ML-DFT (r2SCAN) gives La₂PdSb₂ (space group I-4m2, tetragonal) a free-carrier plasma frequency of 0.6 eV.
ML-r²SCAN+rVV10 with HSE06 band edges gives a film of CuSe₂ (010) on YCuO₂ (11-20) (remark: this method failed a lab check) a barrier height ΦBn of 3.1 eV.
an ML model of the study of adsorption in HSE06 (starting from r²SCAN's structures) predicts that the (023) surface of Dy3Ge3Cu (space group Cmcm) has an E_ads of CH₃ (HSE06) of 0.2 eV.
ML-r²SCAN+rVV10 with HSE06 band edges gives Fm-3m CaF2(111) on R-3 Y6WO12(11-20) a VBM of the film relative to the substrate of -3.8 eV.
ML-r²SCAN+rVV10 gives a neutral Cd monovacancy (V_Cd) in ordered Cd₁.₅Zn₃.₅Br₈ (space group Pm, monoclinic) (cadmium-rich environment) a formation enthalpy of 0.0 eV.
ML-r²SCAN+rVV10 with HSE06 band edges gives Pt3Sn(111) on LaOBr(001) (matlockite structure) a barrier height ΦBn of 2.1 eV.
ML-r²SCAN+rVV10 with HSE06 band edges gives Dy on Hg's site in MgHgSe2 (space group P-4m2) (in the growth that favours it most) (remark: further charges may be stable) a midgap formation energy of 0.7 eV.
ML-DFT (r2SCAN) predicts that the Pr_Tm–Tm_Pr double antisite in PrTm₃S₆ (space group P2₁/m, monoclinic) (charge: 0) has an antisite pair formation energy (nearby sites) of 0.4 eV.
ML-DFT (PBEsol) gives Ni₂GeO₃ (space group Cmc2₁, orthorhombic) an elastic shear modulus of 25 GPa.
ML-DFT (r2SCAN) gives Dy₃HoSi₈Pd₈ (space group C2/m, monoclinic) a bulk modulus K of 142 GPa.
ML-r²SCAN+rVV10 gives a Ti₃InN (100)/Bi (0001) stack (remark: this method failed a lab check) a work of separation of 1.4 J m⁻².
ML-DFT (r2SCAN) gives Tb3Ni6Ge2 (space group Im-3m) a free-carrier plasma frequency of 1.8 eV.
ML-HSE06 with spin–orbit coupling gives InAlAs (In fraction 0.1875)/InAsP (P fraction 0.875) (substrate: InP(110)) (remark: this method failed a lab check) a VBM of the first layer relative to the second layer of 0.0 eV.
ML-DFT (r2SCAN) predicts that Mg₄Ir₉W₃O₃₆ (space group P-6m2, hexagonal) has an elastic shear modulus of 75 GPa.
ML-r²SCAN+rVV10 predicts that the (001) surface of NaBiS2 (space group Pnma) has an IP of 5.8 eV.
ML-r²SCAN with HSE06's shift predicts that zinc germanium aluminum oxide glass (Zn₀.₇₄Ge₀.₁₇Al₀.₀₉O₁.₂₁₅) (remark: a learned potential made the glass; this method failed a lab check) has a predicted Tauc band gap of 2.8 eV.